Estimates, from a fitted model

# ML-estimated static dielectric constant; ML-estimated formation enthalpy [eV atom⁻¹]; ML-estimated compression modulus [GPa]; ML-estimated melting point [kelvins]
gallium(I) bromide (GaBr) (#216), 23, -0.70, 17, 488
Mg2BaBN3, 14, -1.0, 80, 1466
Tl2LaNbO6, 53, -2.4, 100, 1569
LiTa0.8Nb0.2O3, 43, -2.9, 130, 1657
titanium orthosilicate (TiSiO4), 12, -3.2, 170, 1677
Sr2Ge2CoS7 (#113), 10, -1.2, 45, 1283
ZrNb2CoO8, 25, -2.8, 170, 1807
LiEu3Ba3Si6O20, 10, -3.3, 90, 1698
CsCl0.3Br0.7, 6.6, -2.2, 17, 881
CaCeBr5, 8, -2.3, 24, 944
Cs2Te0.9Se0.1I6, 9, -0.9, 13, 812
Rb1.56Ni1.5Ti6.5O16, 21, -2.9, 130, 1743
Sr3CuO4 (Fm-3m), 13, -2.5, 100, 1985
Ba0.94Zn0.06O, 42, -2.8, 76, 1936
InMnS3Cl, 12, -0.9, 33, 987
Sr4GdB3O10, 11, -3.3, 90, 1780